{"compound": "Co7Ge", "space_group": "C2/m", "method": "ML-r2SCAN", "heat of formation [eV atom⁻¹]": 0.01}